Surrogate-model predictions.

Calculations on a SrH2(011)/SrMg2As2(0001) heterostructure with ML-r2SCAN+rVV10 with HSE06 band edges yield a valence band offset ΔEv (positive if lower in SrMg2As2) of -1.98 eV.
With ML-r2SCAN+rVV10 with HSE06 band edges, we obtain for I4/mmm CaO2(001) on P6222 CrSi2(10-10) a valence band offset ΔEv (positive if lower in CrSi2) of -1.52 eV.
Calculations on a SiO2(001) (P4_12_12)/Ca4Sb2O(001) heterostructure with ML-r2SCAN+rVV10 with HSE06 band edges yield a valence band offset ΔEv (positive if lower in Ca4Sb2O) of -4.86 eV.
With ML-r2SCAN+rVV10 with HSE06 band edges, we obtain for a ZnTe(100)/LiCoO2(10-14) heterostructure a valence band offset ΔEv (positive if lower in LiCoO2) of 1.99 eV.
With ML-r2SCAN+rVV10 with HSE06 band edges, we obtain for a GaP(110)/Cu2HgSiTe4(001) heterostructure a valence band offset ΔEv (positive if lower in Cu2HgSiTe4) of -0.90 eV.
Calculations on a TlInSe2(211)/PbF2(110) heterostructure, lattice match 2 with ML-r2SCAN+rVV10 with HSE06 band edges yield a valence band offset ΔEv (positive if lower in PbF2) of 2.74 eV.
With ML-r2SCAN+rVV10 with HSE06 band edges, we obtain for a Ca3SiO(001)/SnSe2(0001) heterostructure, lattice match 2 a valence band offset ΔEv (positive if lower in SnSe2) of 1.25 eV.
With ML-r2SCAN+rVV10 with HSE06 band edges, we obtain for a TiPtSn(110)/Si2N2O(110) heterostructure, lattice match 2 a valence band offset ΔEv (positive if lower in Si2N2O) of 2.40 eV.
Calculations on a BaSiN2(010)/GdTaO4(001) heterostructure with ML-r2SCAN+rVV10 with HSE06 band edges (remark: 4f levels left out) yield a valence band offset ΔEv (positive if lower in GdTaO4) of 4.74 eV.
Calculations on Fm-3m NdN(100) on Cc Cu2GeSe3(010) with ML-r2SCAN+rVV10 with HSE06 band edges (remark: 4f levels left out) yield a valence band offset ΔEv (positive if lower in Cu2GeSe3) of -0.26 eV.
With ML-r2SCAN+rVV10 with HSE06 band edges, we obtain for a RbHoS2(0001)/ZnSe(110) heterostructure (remark: 4f levels left out) a valence band offset ΔEv (positive if lower in ZnSe) of 2.40 eV.
With ML-r2SCAN+rVV10 with HSE06 band edges, we obtain for Fd-3m Si(110) on F-43m BP(100) a valence band offset ΔEv (positive if lower in BP) of 0.26 eV.
With ML-r2SCAN+rVV10 with HSE06 band edges, we obtain for a hexagonal CdS(0001)A/TlErS2(0001) heterostructure (remark: 4f levels left out) a valence band offset ΔEv (positive if lower in TlErS2) of -1.53 eV.
Calculations on P63/mmc Sc2O2S(0001) on P-4m2 InGaP2(112) [zincblende (110)] with ML-r2SCAN+rVV10 with HSE06 band edges yield a valence band offset ΔEv (positive if lower in InGaP2) of -1.09 eV.
Calculations on a ZrOS(100)/Zn2SnO4(010) [spinel (110)] heterostructure with ML-r2SCAN+rVV10 with HSE06 band edges yield a valence band offset ΔEv (positive if lower in Zn2SnO4) of 0.72 eV.
Calculations on a c-BN(110)/BiGaO3(001) heterostructure, lattice match 2 with ML-r2SCAN+rVV10 with HSE06 band edges yield a valence band offset ΔEv (positive if lower in BiGaO3) of 0.22 eV.